Estimated by a model fitted to DFT

Crystal	Functional	Remark	Work per unit area to separate the interface into two free surfaces [J m-2]
orthorhombic Y4C5(100) on top of cubic FeRh(100)	surrogate r²SCAN+rVV10	-	2.2
hexagonal Re(0001) on top of tetragonal Nb3Si2(100)	surrogate r²SCAN+rVV10	-	4.3
tetragonal CuAl2(101) on top of γ′-Cu3Al(100)	surrogate r²SCAN+rVV10	-	2.8
orthorhombic CoB(001) on top of rhombohedral TlErS2(0001)	surrogate r²SCAN+rVV10	this method failed a lab check: work of separation	0.7